- Hf4Zr2Ti3Ru18 [P-1, #2]: ML-DFT (r2SCAN) shear modulus G 93 GPa
- BeB2O4 [R3m], (01-18) surface: ML-r²SCAN+U E_vac − E_VBM 7.52 eV
- BaCd2N2 [Pnma, #62], antisite nitrogen on the cadmium sublattice: ML-r²SCAN with HSE06 band edges (remark: further charges may be stable) acceptor level (0/−) above E_v 0.92 eV
- (110)-oriented Mg3Ga8SbAs9 surface [I-42d, #122]: ML-r²SCAN+rVV10 E_vac − E_VBM 5.15 eV
- SiC(111)B [F-43m] with a BaF2(110) overlayer, coincidence cell 3: ML-r²SCAN+rVV10 with HSE06 band edges hole barrier from BaF2 into SiC -4.79 eV
- AuVO4 [Pnc2, #30]: ML-r²SCAN+U estimated VBM–CBM gap 1.44 eV
- AgTc [Pm], (10-1) surface: ML-DFT (r2SCAN) adsorption energy E_ads of F at the r2SCAN level -0.58 eV
- (10-14)-oriented Y4Zn3In surface [R-3m, #166]: ML-DFT (r2SCAN) work function 3.41 eV
- GdB6 in contact with Cd2SeTe(110): ML-DFT (r2SCAN) specific interface energy γ_i 0.57 J m⁻²
- As14Ga14S33Te39 glass: ML-r²SCAN+D3 (remark: a learned potential made the glass) estimated band gap E_g excluding band-tail states 1.14 eV
- amorphous Si0.51Al0.26B0.23Ox: ML-r²SCAN with HSE06's shift (remark: a learned potential made the glass; this method failed a lab check) estimated optical gap E_opt from Tauc extrapolation 7.04 eV
- NaSc(HPO4)2 [Cc, #9]: ML-hybrid DFT (HSE06) ΔE_f -2.39 eV/atom
- Fm-3m NaCl(100) on P4/nbm BaAl2Te4(100): ML-r²SCAN+rVV10 (remark: this method failed a lab check) work of separation 0.16 J m⁻²
- BaZn3P2S8 [P63/mmc]: ML-r²SCAN+rVV10 ΔE_f -0.86 eV/atom
- Al(111)/OsAs2(101): ML-r²SCAN+rVV10 with HSE06 band edges (remark: this method failed a lab check) n-type Schottky barrier height 0.66 eV
- Y2W3O12 [P213, #198]: an ML model of a calculation of effective masses (r²SCAN on HSE06's structure, without spin-orbit coupling) direction-averaged hole mass 23.9 m0
- Ti2PS [R3m], (02-21) surface: ML-r²SCAN+rVV10 work function 3.87 eV
- amorphous Ti38Si32Sc20Mg10 oxynitride with 13% N: an ML model of a learned potential mass density (ρ) 3.47 g/cc
- SiTe2 [P21/c, #14], antisite silicon on the tellurium sublattice: ML-r²SCAN+rVV10 with HSE06 band edges (remark: further charges may be stable) donor level (+/0) above E_v 0.27 eV
- BaCuPaS4 [P21/m, #11], tantalum replacing copper, in the growth that favours it most: ML-r²SCAN with HSE06 band edges (remark: further charges may be stable) E_form (E_F at midgap) 1.96 eV
- wurtzite-stannite Cu2CdSiSe4, neutral vacancy on the selenium sublattice, Se-rich: ML-r²SCAN+rVV10 defect formation enthalpy ΔH_f 2.60 eV
- Mg2Zn3SeS4 [I-4m2, #119], aluminum replacing zinc, in the growth that favours it most: ML-r²SCAN with HSE06 band edges (remark: further charges may be stable) E_form (E_F at midgap) -0.46 eV
- Al2SiO5(101)/Al(001) interface: ML-r²SCAN+rVV10 with HSE06 band edges n-type Schottky barrier height 2.31 eV
- amorphous SiO2/HfO2 stack with an oxide layer whose cations are 75% strontium and 25% bismuth: ML-DFT (r2SCAN) (remark: a learned potential made the glass; this method failed a lab check; the HfO2 is largely crystalline) V_t shift -1.141 V
- RbCa2SnGe2Br11 [P4/n, #85]: ML-hybrid DFT (HSE06) estimated VBM–CBM gap 3.26 eV
- Cu2Ga2TeSe3 [C2], Cu vacancy: ML-hybrid DFT (HSE06) (remark: further charges may be stable) acceptor level (0/−) above E_v 0.03 eV
- SmPO4 [P21, #4]: ML-DFT (r2SCAN) (remark: without LO-TO splitting) highest-frequency Γ mode without LO–TO splitting 1124 cm⁻¹
- Mg2BeZnS4 [Pmc21, #26]: ML-DFT (r2SCAN) estimated VBM–CBM gap 3.87 eV
- GaAs0.3125Sb0.6875/In0.8125Al0.1875As0.9375P0.0625 on InP(001): ML-HSE06 + spin-orbit coupling (remark: this method failed a lab check) hole barrier from GaAs0.3125Sb0.6875 into In0.8125Al0.1875As0.9375P0.0625 0.62 eV
- amorphous Si81Ca16P3 oxide: ML-r²SCAN with HSE06's shift (remark: a learned potential made the glass; this method failed a lab check) estimated optical gap E_opt from Tauc extrapolation 7.00 eV
- Cu3Sn(021)/FeSi2(201): ML-r²SCAN+rVV10 with HSE06 band edges (remark: this method failed a lab check) n-type Schottky barrier height 1.09 eV
- CdIn2SiP4 [I-42m, #121]: ML-GW (G0W0 from r²SCAN) estimated VBM–CBM gap 2.10 eV